Predictions of a model fitted to DFT (not simulated directly).

amorphous Ge-As-S (29 at.% As and 29 at.% S, balance Ge) by ML-r2SCAN with HSE06's shift (remark: a learned potential made the glass; this method failed a lab check) -> predicted Eg (Tauc) 0.72 eV
Rb3Na2Ni9 (Immm) by ML-r²SCAN -> predicted band gap 0.00 eV